These calculated values have been blurred a little, so none is exact

When a pair made of interstitial H and Ca substituting for Y (H$_{\mathrm{i}}$–Ca$_{\mathrm{Y}}$) in cubic yttrium sesquioxide is calculated with approximate HSE, the E$_b$ for Ca$_{\mathrm{Y}}^{0}$ + H$_{\mathrm{i}}^{+}$ ⇌ (Ca$_{\mathrm{Y}}$–H$_{\mathrm{i}}$)$^{+}$ (> 0 is attractive) is -0.01 eV.
We ran approximate HSE on a pair made of a Zn vacancy and a Zn vacancy (V$_{\mathrm{Zn}}$–V$_{\mathrm{Zn}}$) in zincblende zinc monoselenide (remark: v_Zn–v_Zn can rearrange into a lower defect) and found that its E$_b$ for V$_{\mathrm{Zn}}^{2-}$ + V$_{\mathrm{Zn}}^{-}$ ⇌ (V$_{\mathrm{Zn}}$–V$_{\mathrm{Zn}}$)$^{3-}$ (> 0 is attractive) is -0.51 eV.
We ran approximate HSE on F on N's site next to Sn on Ga's site in wurtzite GaN in P63mc and found that its E$_b$ for F$_{\mathrm{N}}^{2+}$ + Sn$_{\mathrm{Ga}}^{+}$ ⇌ (F$_{\mathrm{N}}$–Sn$_{\mathrm{Ga}}$)$^{3+}$ (> 0 is attractive) is -1.57 eV.
We ran approximate HSE on a pair made of Zr substituting for Si and C substituting for O (Zr$_{\mathrm{Si}}$–C$_{\mathrm{O}}$) in alpha-quartz silicon(IV) oxide and found that its E$_b$ for E$_F$ = E$_v$ + E$_g$/2 (> 0 is attractive) is -0.39 eV.
When Ta on W's site next to a vacancy of W in 2H-WSe2 in P63/mmc is calculated with approximate HSE, the acceptor ionization energy (-/0) is 0.18 eV.
We ran approximate r²SCAN on interstitial Fe (Fe$_{\mathrm{i}}$) diffusion in diamond-cubic germanium (q = 0, unpaired electrons: 2) (remark: The search reached its limit of time before it had tried every likely hop, so a lower path is likelier than usual; By the program's test, r2SCAN's top is a crossing of two electronic states, and not a smooth saddle) and found that its migration energy (E$_m$) for three-dimensional transport is 0.22 eV.
When a pair made of a C interstitial and Ti substituting for Si (C$_{\mathrm{i}}$–Ti$_{\mathrm{Si}}$) in 4H-carborundum in P6$_3$mc is calculated with approximate HSE, the (0/2+) level relative to the valence band maximum is 1.07 eV.
When a pair made of an O vacancy and C substituting for O (V$_{\mathrm{O}}$–C$_{\mathrm{O}}$) in monoclinic zirconium(IV) oxide is calculated with approximate HSE, the E$_b$ for C$_{\mathrm{O}}^{2-}$ + V$_{\mathrm{O}}^{0}$ ⇌ (C$_{\mathrm{O}}$–V$_{\mathrm{O}}$)$^{2-}$ (> 0 is attractive) is 0.58 eV.
We ran approximate HSE on a pair made of Ta substituting for Hf and C substituting for O (Ta$_{\mathrm{Hf}}$–C$_{\mathrm{O}}$) in ordered Hf$_{0.5}$Zr$_{0.5}$O$_2$ in Pc (compositionally ordered alloy) and found that its (-/3+) level relative to the valence band maximum is 3 eV.
We ran approximate HSE on a pair made of interstitial H and a Si vacancy (H$_{\mathrm{i}}$–V$_{\mathrm{Si}}$) in ZrSiO$_4$ (zirconium(IV) silicate) in I4$_1$/amd (remark: v_Si can rearrange into a lower defect) and found that its E$_b$ for Fermi level at the host's own trapped electron's level (> 0 is attractive) is 0.03 eV.
We ran approximate HSE on a pair made of interstitial O and Si on the N site (O$_{\mathrm{i}}$–Si$_{\mathrm{N}}$) in beta-trisilicon tetranitride in P6$_3$/m (remark: Si_N–O_i(+3) can rearrange into a lower defect; the host may rearrange around Si_N–O_i(+3); Si_N–O_i can rearrange into a lower defect) and found that its E$_b$ for Si$_{\mathrm{N}}^{2+}$ + O$_{\mathrm{i}}^{+}$ ⇌ (Si$_{\mathrm{N}}$–O$_{\mathrm{i}}$)$^{3+}$ (> 0 is attractive) is 4.77 eV.
When Pt migration by the interstitial mechanism in Al2O3 in R-3c (corundum, charge +2, unpaired electrons: 2) is calculated with approximate HSE (remark: If the spin changes on the way, to 0 unpaired electrons, the barrier in r2SCAN could be as low as 1.50 eV; If the spin changes on the way, to 0 unpaired electrons, the barrier in HSE06 could be as low as 1.47 eV), the migration energy (E$_m$) for three-dimensional transport is 2.34 eV.